Machine-learning estimates, not calculations

Calculations on cubic Nb (110) grown on orthorhombic Al2TiO5 (010) with ML-predicted r²SCAN+rVV10 (remark: this method failed a lab check: work of separation) yield a work of separation of 2 J/m².
With ML-predicted r²SCAN+rVV10, we obtain for hexagonal HfB2 (0001) grown on hexagonal YSi2 (11-20) a work of separation of 3.5 J/m².
With ML-predicted r²SCAN+rVV10, we obtain for hexagonal Ta2GaC (0001) grown on orthorhombic YCuS2 (100) (remark: this method failed a lab check: work of separation) a work of separation of 2.1 J/m².
With ML-predicted r²SCAN+rVV10, we obtain for orthorhombic CuSe2 (010) grown on cubic BaSnO3 (110) (remark: this method failed a lab check: work of separation) a work of separation of 0.6 J/m².
Calculations on orthorhombic Y3Ge5 (001) grown on rhombohedral Cs2O (10-14) with ML-predicted r²SCAN+rVV10 (remark: this method failed a lab check: work of separation) yield a work of separation of 0.9 J/m².
With ML-predicted r²SCAN+rVV10, we obtain for Im-3m Mo(100) on Imm2 Cu2GeTe3(010) a work of separation of 2.7 J/m².
Calculations on cubic PrHg (110) grown on cubic SrN2O6 (110) with ML-predicted r²SCAN+rVV10 (remark: this method failed a lab check: work of separation) yield a work of separation of 1.9 J/m².
With ML-predicted r²SCAN+rVV10, we obtain for cubic Nb3Sn (110) grown on cubic Al (110) a work of separation of 4.3 J/m².
With ML-predicted r²SCAN+rVV10, we obtain for cubic Ir (100) grown on hexagonal CoSn (20-21) a work of separation of 4.2 J/m².
With ML-predicted r²SCAN+rVV10, we obtain for Pm-3m HoRh(111) on R-3m GaGeTe(0001) (remark: this method failed a lab check: work of separation) a work of separation of 1.4 J/m².
With ML-predicted r²SCAN+rVV10, we obtain for Fd-3m YPt2(100) on Cmcm ZrSi2(010) a work of separation of 3.7 J/m².
With ML-predicted r²SCAN+rVV10, we obtain for tetragonal Zr2Ni (110) grown on tetragonal BaTe3 (100) (remark: this method failed a lab check: work of separation) a work of separation of 3 J/m².
Calculations on orthorhombic Cu3Al (021) grown on cubic LuS (100) with ML-predicted r²SCAN+rVV10 yield a work of separation of 1.8 J/m².
Calculations on trigonal HfTe2 (0001) grown on cubic LaSb (100) with ML-predicted r²SCAN+rVV10 yield a work of separation of 0.5 J/m².
With ML-predicted r²SCAN+rVV10, we obtain for cubic YMg (100) grown on trigonal ZrSe2 (0001) (remark: this method failed a lab check: work of separation) a work of separation of 2.1 J/m².
Calculations on cubic NiSi2 (110) grown on cubic GaN (110) with ML-predicted r²SCAN+rVV10 (remark: this method failed a lab check: work of separation) yield a work of separation of 2.1 J/m².